- Li4Pa3NbO12 (space group R3), Li migration by the vacancy mechanism, charge: 1, path: the easiest: ML-HSE06 on a learned potential's paths diffusion barrier 1.03 eV